Properties predicted by machine learning for known or invented materials

We ran ML-HSE06 on amorphous Si75Mg20Y5 oxynitride with 39% N (remark: a learned potential made the glass) and found that its predicted electronic gap counting tail states is 4.40 eV.

When a-GeSiSbSe (atomic ratio Ge:Si:Sb:Se = 7:8:18:67) is calculated with ML-HSE06 (remark: a learned potential made the glass), the predicted E$_g$ excluding tail states is 2.19 eV.

When amorphous S30Se70 is calculated with ML-r²SCAN+D3 (remark: a learned potential made the glass), the predicted E$_g$ excluding tail states is 1.84 eV.

We ran ML-HSE06 on a-GaSbS (atomic ratio Ga:Sb:S = 18:34:48) (remark: a learned potential made the glass) and found that its predicted E$_g$ excluding tail states is 1.83 eV.

We ran ML-r²SCAN+D3 on a-GaGeTe (atomic ratio Ga:Ge:Te = 8:51:41) (remark: a learned potential made the glass) and found that its predicted E$_g$ excluding tail states is 1.08 eV.

When amorphous Ta43Si40Y17 oxide is calculated with ML-HSE06 (remark: a learned potential made the glass), the predicted electronic gap counting tail states is 5.03 eV.

When amorphous Si75Al19Mg6 oxide is calculated with ML-HSE06 (remark: a learned potential made the glass), the predicted electronic gap counting tail states is 5.93 eV.

When a-SiAsTe (atomic ratio Si:As:Te = 7:42:51) is calculated with ML-HSE06 (remark: a learned potential made the glass), the predicted E$_g$ excluding tail states is 1.45 eV.

When a-GeSiAsTe (atomic ratio Ge:Si:As:Te = 23:9:27:41) is calculated with ML-HSE06 (remark: a learned potential made the glass), the predicted E$_g$ excluding tail states is 1.42 eV.

When a-GaTe (atomic ratio Ga:Te = 12:88) is calculated with ML-HSE06 (remark: a learned potential made the glass), the predicted E$_g$ excluding tail states is 1.16 eV.

When amorphous Si67Nb33 oxynitride with 14% N is calculated with ML-HSE06 (remark: a learned potential made the glass), the predicted electronic gap counting tail states is 3.44 eV.

When amorphous Si86Y14 oxide is calculated with ML-r2SCAN (remark: a learned potential made the glass), the predicted electronic gap counting tail states is 4.92 eV.

We ran ML-HSE06 on a-SbTeSeS (atomic ratio Sb:Te:Se:S = 23:68:5:4) (remark: a learned potential made the glass) and found that its predicted E$_g$ excluding tail states is 1.15 eV.

We ran ML-HSE06 on a-Si$_{32.9}$Al$_{2.9}$O$_{52.7}$N$_{11.6}$ (remark: a learned potential made the glass) and found that its predicted electronic gap counting tail states is 5.10 eV.

When a-GaGeAsSeS (atomic ratio Ga:Ge:As:Se:S = 14:8:23:45:10) is calculated with ML-r²SCAN+D3 (remark: a learned potential made the glass), the predicted E$_g$ excluding tail states is 1.68 eV.

When a-Si$_{23.6}$Sr$_{8.1}$Al$_{5.2}$O$_{63.1}$ is calculated with ML-HSE06 (remark: a learned potential made the glass), the predicted electronic gap counting tail states is 5.50 eV.

We ran ML-r2SCAN on amorphous Si86Ti14 oxide (remark: a learned potential made the glass) and found that its predicted electronic gap counting tail states is 3.97 eV.

We ran ML-HSE06 on amorphous Ge31Si9S60 (remark: a learned potential made the glass) and found that its predicted E$_g$ excluding tail states is 2.79 eV.

When a-AlGeSe (atomic ratio Al:Ge:Se = 10:12:78) is calculated with ML-r²SCAN+D3 (remark: a learned potential made the glass), the predicted E$_g$ excluding tail states is 1.62 eV.

We ran ML-HSE06 on a-Si$_{17.3}$Al$_{16.9}$Sc$_{5.1}$O$_{46.7}$N$_{14}$ (remark: a learned potential made the glass) and found that its predicted electronic gap counting tail states is 4.40 eV.

We ran ML-HSE06 on a-Si$_{24.4}$Ta$_{9.5}$O$_{52.8}$N$_{13.2}$ (remark: a learned potential made the glass) and found that its predicted electronic gap counting tail states is 3.57 eV.

When a-GeSeS (atomic ratio Ge:Se:S = 34:60:6) is calculated with ML-HSE06 (remark: a learned potential made the glass), the predicted E$_g$ excluding tail states is 2.20 eV.

We ran ML-HSE06 on a-GaGeTe (atomic ratio Ga:Ge:Te = 12:22:66) (remark: a learned potential made the glass) and found that its predicted E$_g$ excluding tail states is 1.29 eV.

When a-GeAsS (atomic ratio Ge:As:S = 18:20:62) is calculated with ML-HSE06 (remark: a learned potential made the glass), the predicted E$_g$ excluding tail states is 2.94 eV.